Machine-learning estimates, not calculations

Formula & Space group & System & Method & Result \\
\hline
molybdenite (moly disulfide) & P6$_3$/mmc & ($\mathrm{F_{i}}$–$\mathrm{Re_{Mo}}$) defect complex & ML-HSE & binding energy E$_b$ for $\mathrm{Re_{Mo}}^{•}$ + $\mathrm{F_{i}}$′ ⇌ ($\mathrm{Re_{Mo}}$–$\mathrm{F_{i}}$)$^{×}$ (positive if bound) 0.35 eV \\
baddeleyite-type hafnium(IV) oxide & - & ($\mathrm{Si_{Hf}}$–$\mathrm{Sc_{Hf}}$) defect complex & ML-HSE & binding energy E$_b$ for $\mathrm{Sc_{Hf}}$′ + $\mathrm{Si_{Hf}}$′ ⇌ ($\mathrm{Sc_{Hf}}$–$\mathrm{Si_{Hf}}$)′′ (positive if bound) 0.07 eV \\
C (carbon) & Fd$\bar{3}$m & ($\mathrm{Mn_{i}}$–$\mathrm{Be_{C}}$) defect complex & ML-estimated HSE & binding energy E$_b$ for $\mathrm{Be_{C}}$′′ + $\mathrm{Mn_{i}}^{•}$ ⇌ ($\mathrm{Be_{C}}$–$\mathrm{Mn_{i}}$)′ (positive if bound) 3.71 eV \\
zircon (ZrSiO$_4$) & - & ($\mathrm{C_{i}}$–$\mathrm{Ga_{Zr}}$) defect complex & ML-HSE & binding energy E$_b$ for $\mathrm{Ga_{Zr}}$′ + $\mathrm{C_{i}}$′′ ⇌ ($\mathrm{Ga_{Zr}}$–$\mathrm{C_{i}}$)′′′ (positive if bound) -0.13 eV \\
alpha-quartz silicon(IV) oxide & - & ($\mathrm{Cu_{i}}$–$\mathrm{Lu_{Si}}$) defect complex & estimated HSE & binding energy E$_b$ for neutral pair from neutral constituents (positive if bound) 6.17 eV \\
HfZrO$_4$ (hafnium zirconate) & Pc & ($\mathrm{Lu_{Hf}}$–$\mathrm{Cu_{Zr}}$) defect complex, atomically ordered alloy & ML-estimated HSE & binding energy E$_b$ for $\mathrm{Cu_{Zr}}$′′ + $\mathrm{Lu_{Hf}}$′ ⇌ ($\mathrm{Cu_{Zr}}$–$\mathrm{Lu_{Hf}}$)′′′ (positive if bound) -0.08 eV \\
HfSiO$_4$ (hafnium(IV) silicate) & I4$_1$/amd & ($\mathrm{Na_{i}}$–$\mathrm{Ge_{Si}}$) defect complex & ML-estimated HSE & binding energy E$_b$ for $\mathrm{Ge_{Si}}$′′ + $\mathrm{Na_{i}}^{•}$ ⇌ ($\mathrm{Ge_{Si}}$–$\mathrm{Na_{i}}$)′ (positive if bound) 1.52 eV \\
4H-carborundum & - & ($\mathrm{Cl_{C}}$–$\mathrm{Cl_{C}}$) defect complex & ML-HSE & binding energy E$_b$ for $\mathrm{Cl_{C}}$′ + $\mathrm{Cl_{C}}$′ ⇌ ($\mathrm{Cl_{C}}$–$\mathrm{Cl_{C}}$)′′ (positive if bound) 0.63 eV \\
zinc blende gallium monophosphide & F$\bar{4}$3m & ($\mathrm{N_{P}}$–$\mathrm{Hf_{Ga}}$) defect complex & ML-estimated HSE & binding energy E$_b$ for $\mathrm{Hf_{Ga}}^{•}$ + $\mathrm{N_{P}}^{×}$ + e⁻ ⇌ ($\mathrm{Hf_{Ga}}$–$\mathrm{N_{P}}$)$^{×}$ (positive if bound) 0.41 eV \\
wurtzite aluminium nitride & - & ($\mathrm{Al_{i}}$–$\mathrm{v_{N}}$) defect complex & ML-estimated HSE & binding energy E$_b$ for $\mathrm{v_{N}}^{•}$ + $\mathrm{Al_{i}}^{•••}$ ⇌ ($\mathrm{v_{N}}$–$\mathrm{Al_{i}}$)$^{••••}$ (positive if bound) -0.55 eV \\
monoclinic gallium sesquioxide & - & ($\mathrm{Re_{Ga}}$–$\mathrm{Fe_{Ga}}$) defect complex & ML-predicted HSE & binding energy E$_b$ for Fermi energy at the conduction band edge (positive if bound) 0.19 eV \\
alpha-quartz GeO2 & P3121 & B on Ge's site next to C on O's site & ML-predicted HSE & binding energy E$_b$ for $\mathrm{B_{Ge}}^{•}$ + $\mathrm{C_{O}}^{•••}$ ⇌ ($\mathrm{B_{Ge}}$–$\mathrm{C_{O}}$)$^{••••}$ (positive if bound) 4.76 eV \\